| compound | space group | method | remark | result |
|---|---|---|---|---|
| AsP | Fm-3m | ML-r²SCAN | - | ΔEf 0.24 eV per atom |
| amorphous Al32.3Mg6.5Ti2O59.1 | - | ML-r²SCAN | a learned potential made the glass | energy of formation per atom -3.08 eV per atom |
| amorphous SiO2/HfO2 with an oxide layer of 75% In and 25% Ba | - | ML-r²SCAN | a learned potential made the glass; this method failed a lab check; the HfO2 is largely crystalline | threshold voltage shift ΔVth -0.603 V |
| β-Al1.25In0.25Ga0.5O3/β-Al0.5In0.25Ga1.25O3 heterojunction on β-Ga2O3(001) | - | an ML model of a dielectric-dependent hybrid + spin-orbit coupling | this method failed a lab check | valence band discontinuity ΔEv (positive if higher in the first layer) -0.28 eV |